Estimated by a model fitted to DFT

Calculations on Immm V3B4(110) on R-3m RbTmO2(0001) with estimated r2SCAN+rVV10 (remark: this method failed a lab check: work of separation) yield a work of separation (WoS) of 0.5 J/m^2.
Calculations on palladium(001) bonded to divanadium carbide (111) with estimated r2SCAN+rVV10 (remark: this method has passed no lab check, and failed one on pairs that react) yield an interfacial cleavage energy of 4.2 J/m^2.
Calculations on Pt3Sn(111) on Y-ended YB2(0001) (aluminium diboride structure) with estimated r2SCAN+rVV10 (remark: this method has passed no lab check, and failed one on pairs that react) yield an interfacial cleavage energy of 3.8 J/m^2.
Calculations on NbRuSb(110) with a manganese dioxide (110) overlayer with estimated r2SCAN+rVV10 yield a work of separation (WoS) of 2.6 J/m^2.
With estimated r2SCAN+rVV10, we obtain for trimolybdenum silicide (100) with a pentatantalum trisilicide (211) overlayer a work of separation (WoS) of 4.5 J/m^2.
Calculations on GeAsSe(001) with a FeNi(001) overlayer with estimated r2SCAN+rVV10 (remark: this method failed a lab check: work of separation) yield a work of separation (WoS) of 1.6 J/m^2.
Calculations on ZrRh₃(111) with a copper dialuminide (110) overlayer with estimated r2SCAN+rVV10 yield a work of separation (WoS) of 4.5 J/m^2.
Calculations on P-62m Pt2Ge(10-10) on Pm-3m TmAu(100) with estimated r2SCAN+rVV10 yield a work of separation (WoS) of 4.1 J/m^2.
Calculations on Fddd Ag2SO4(001) on P-3m1 Ba3MgNb2O9(0001) with estimated r2SCAN+rVV10 yield a work of separation (WoS) of 1.2 J/m^2.
Calculations on calcium orthostannate (010) with a silver(110) overlayer with estimated r2SCAN+rVV10 (remark: this method failed a lab check: work of separation) yield a work of separation (WoS) of 1.1 J/m^2.
With estimated r2SCAN+rVV10, we obtain for P4/mmm MnPd(110) on I-42d CuInSe2(110) (remark: this method failed a lab check: work of separation) a work of separation (WoS) of 1.6 J/m^2.
With estimated r2SCAN+rVV10, we obtain for Fm-3m LaSe(100) on Pnma SrCaSn(001) (remark: this method failed a lab check: work of separation) a work of separation (WoS) of 0.8 J/m^2.
Calculations on tungsten trioxide (001) with a titanium monoselenide (101̄0) overlayer with estimated r2SCAN+rVV10 (remark: this method failed a lab check: work of separation) yield a work of separation (WoS) of 0.9 J/m^2.
Calculations on lithium fluoride (100) with a SrZnF₄(001) overlayer with estimated r2SCAN+rVV10 yield a work of separation (WoS) of 0.6 J/m^2.
With estimated r2SCAN+rVV10, we obtain for nickel germanide (001) with a Ni₅Ge₃(110) overlayer a work of separation (WoS) of 3.1 J/m^2.
With estimated r2SCAN+rVV10, we obtain for P63/mmc Ti3SiC2(0001) on Pmn21 AgCu2PS4(010) (remark: this method failed a lab check: work of separation) a work of separation (WoS) of 3.2 J/m^2.
With estimated r2SCAN+rVV10, we obtain for zirconium nitride (100) with a HoRh(110) overlayer a work of separation (WoS) of 2.3 J/m^2.
Calculations on tantalum phosphide (001) with a Ti₃AlN(110) overlayer with estimated r2SCAN+rVV10 yield a work of separation (WoS) of 5 J/m^2.
Calculations on argon(100) with an Ir₃Si(001) overlayer with estimated r2SCAN+rVV10 (remark: this method failed a lab check: work of separation) yield a work of separation (WoS) of 0.2 J/m^2.
Calculations on Fm-3m ThSe(100) on P42/mnm MgF2(100) with estimated r2SCAN+rVV10 (remark: this method failed a lab check: work of separation) yield a work of separation (WoS) of 0.6 J/m^2.
With estimated r2SCAN+rVV10, we obtain for titanium trisulfide (101̄) with a scandium digermanide (021) overlayer (remark: this method failed a lab check: work of separation) a work of separation (WoS) of 0.7 J/m^2.
With estimated r2SCAN+rVV10, we obtain for MgAl₂C₂(0001) with a ZrPtGe(001) overlayer (remark: this method failed a lab check: work of separation) a work of separation (WoS) of 2.1 J/m^2.
Calculations on aluminum(110) with a titanium monoboride (001) overlayer with estimated r2SCAN+rVV10 yield a work of separation (WoS) of 3.4 J/m^2.
Calculations on niobium disilicide (101̄0) with a LaCd(110) overlayer with estimated r2SCAN+rVV10 yield a work of separation (WoS) of 2.8 J/m^2.
With estimated r2SCAN+rVV10, we obtain for silver sulfate (001) with a lithium cobalt oxide (0001) overlayer a work of separation (WoS) of 0.9 J/m^2.
Calculations on tantalum nitride (101̄1) (P6̄m2) with a cobalt monoboride (210) overlayer with estimated r2SCAN+rVV10 yield a work of separation (WoS) of 4.4 J/m^2.
With estimated r2SCAN+rVV10, we obtain for gallium phosphide (110) with a tin(100) overlayer (remark: this method failed a lab check: work of separation) a work of separation (WoS) of 0.8 J/m^2.
With estimated r2SCAN+rVV10, we obtain for titanium disulfide (0001) with a strontium telluride (100) overlayer a work of separation (WoS) of 0.4 J/m^2.
With estimated r2SCAN+rVV10, we obtain for silver zinc tin sulfide (001) with a zinc(0001) overlayer (remark: this method failed a lab check: work of separation) a work of separation (WoS) of 0.8 J/m^2.
With estimated r2SCAN+rVV10, we obtain for I4/mcm Hf2Si(211) on Im-3m Cr(100) a work of separation (WoS) of 3.2 J/m^2.
Calculations on Pm-3n V3Si(100) on P42/mnm ZnF2(100) with estimated r2SCAN+rVV10 (remark: this method failed a lab check: work of separation) yield a work of separation (WoS) of 1.9 J/m^2.
Calculations on hexagonal silicon nitride (112̄0) with a titanium trisulfide (001) overlayer with estimated r2SCAN+rVV10 yield a work of separation (WoS) of 0.9 J/m^2.